Estimates from a network trained on simulations (not first-principles results).

1. Os3Ir in contact with a-HfSiO4, with 4.5 interfacial O atoms per nm²: ML-r²SCAN (remark: a learned potential made the glass; this method failed a lab check) effective workfunction Φ_eff 5.51 eV
2. Pd3Zr in contact with a-HfO2: ML-r²SCAN (remark: a learned potential made the glass; this method failed a lab check) effective workfunction Φ_eff 4.17 eV
3. crystalline La3Os in contact with a-ZrO2: ML-r²SCAN (remark: a learned potential made the glass; this method failed a lab check) effective workfunction Φ_eff 3.52 eV
4. crystalline ScTa on amorphous ZrO2: ML-r²SCAN (remark: a learned potential made the glass; this method failed a lab check) effective workfunction Φ_eff 3.55 eV
5. Mn3Ta in contact with a-HfO2, with 7 interfacial O atoms per nm²: ML-r²SCAN (remark: a learned potential made the glass; this method failed a lab check) effective workfunction Φ_eff 4.41 eV
6. Ni3Cd in contact with a-Al2O3, with 4.5 interfacial O atoms per nm²: ML-r²SCAN (remark: a learned potential made the glass; this method failed a lab check) effective workfunction Φ_eff 5.15 eV
7. Ru3Lu in contact with a-HfSiO4: ML-r²SCAN (remark: a learned potential made the glass; this method failed a lab check) effective workfunction Φ_eff 4.04 eV
8. crystalline NbN in contact with a-HfSiO4, with 7 interfacial O atoms per nm²: ML-r²SCAN (remark: a learned potential made the glass; this method failed a lab check) effective workfunction Φ_eff 5.69 eV